Estimated by a model fitted to DFT

formula, space group, system, functional, result
monoclinic HfO2, -, Cr interstitial [+2], ML-r2SCAN, migration barrier 2.96 eV
bcc W, -, vacancy-assisted Lu on W sites (with V_W), ML-r2SCAN, migration energy 2.1 eV
SnO, -, "Hf_int(+1), tetragonal", ML-HSE06, migration barrier 1.38 eV
BeO, P63mc, "diffusing Fe interstitials, q = +1, wurtzite", ML-HSE06, hopping barrier for long-range diffusion 1.01 eV
WS2, P63/mmc, "migration of interstitial Cr, bulk 2H, charge +1", estimated HSE06, long-range migration barrier 0.87 eV
MoS2, P63/mmc, "interstitial rhenium diffusion, bulk 2H, charge +1", estimated r2SCAN, migration enthalpy 1.42 eV
"zircon, ZrSiO4", -, Br atom at an interstitial site carrying total charge -1, ML-estimated HSE06, kinetic barrier to long-range diffusion 0.15 eV
AlN, P63mc, "vacancy-mediated C diffusion, wurtzite, on Al's site, paired with a vacancy of Al, charge -2", ML-estimated r2SCAN, long-range migration barrier 2.99 eV
CaF2, Fm-3m, "tantalum migration by the interstitial mechanism, fluorite-type, charge +5", ML-estimated r2SCAN, long-range migration barrier 3.41 eV
zinc-blende CdTe, -, interstitial Ta atoms in the +1 charge state, ML-estimated r2SCAN, kinetic barrier to long-range diffusion 1.01 eV
rock-salt ZrN, -, Si on the N site paired with a N vacancy, ML-estimated r2SCAN, migration barrier 4.11 eV
ZnTe, F-43m, "Ga migration by the interstitial mechanism, zinc-blende, charge +3", ML-predicted r2SCAN, kinetic barrier to long-range diffusion 1.07 eV
wurtzite ZnO, -, interstitial Au [+3], ML-estimated r2SCAN, long-range migration barrier 1.27 eV
silicon, -, Ba_Si-V_Si pair in the +2 charge state, surrogate HSE06, energy barrier for diffusion (excluding formation) 2.52 eV
LaAlO3, -, "S in interstitial configuration [+2], rhombohedral", ML-predicted r2SCAN, migration barrier 1.59 eV
CoSi2, Fm-3m, "Au_Si–V_Si pair, fluorite-type", ML-estimated r2SCAN, diffusion barrier 1.83 eV
Ge, Fd-3m, "Co_Ge-V_Ge pair carrying total charge 0, diamond-cubic", surrogate r2SCAN, migration barrier 0.9 eV
GeO2, P3121, "migration of interstitial bismuth, α-quartz, charge +1", estimated r2SCAN, energy barrier for diffusion (excluding formation) 0.73 eV
ZnS, F-43m, "0 state of Si_Zn bound to a nearest-neighbour Zn vacancy, zinc-blende", ML-estimated r2SCAN, long-range migration barrier 2.1 eV
4H-SiC, -, "substitutional Zr on the C sublattice diffusing with a C vacancy, q = +4", ML-estimated r2SCAN, kinetic barrier to long-range diffusion 4.25 eV
ZnSe, F-43m, "+1 state of Sb(i), zinc-blende", ML-estimated r2SCAN, hopping barrier for long-range diffusion 0.73 eV
ZrO2, P42/nmc, "interstitial Sb diffusion, tetragonal, charge +5", ML-estimated HSE06, kinetic barrier to long-range diffusion 2.93 eV
MgO, Fm-3m, "Sc migration by the interstitial mechanism, rock-salt, charge +1", ML-predicted HSE06, diffusion barrier 1.13 eV
HfSiO4, -, "mobile interstitial Se in the +2 charge state, zircon-type", ML-predicted HSE06, rate-limiting migration barrier 1.13 eV
Sc2O3, -, "interstitial W atom in charge state +1, bixbyite", ML-predicted HSE06, migration energy 2.27 eV
orthorhombic NiSi, -, vacancy-mediated O_Si (V_Si partner), ML-estimated r2SCAN, kinetic barrier to long-range diffusion 1.45 eV
Y3Al5O12, -, "interstitially diffusing Fe, q = 0, garnet", estimated r2SCAN, migration enthalpy 0.52 eV
zinc-blende GaP, -, "S atom at an interstitial site, q = +1", ML-r2SCAN, activation energy for migration 1.02 eV
La2O3, -, "I_i, q = -1, hexagonal", ML-predicted r2SCAN, long-range migration barrier 0.9 eV
TiN, Fm-3m, "Au migration by the vacancy mechanism, rock-salt, on N's site, paired with a vacancy of N", estimated r2SCAN, migration energy 3.47 eV
YOF, -, "La in interstitial configuration [+3], rhombohedral", ML-r2SCAN, rate-limiting migration barrier 2.45 eV
anatase TiO₂, "I4₁/amd, #141", "vanadium diffusing interstitially, triply positive", ML-predicted r²SCAN, migration barrier 1.18 eV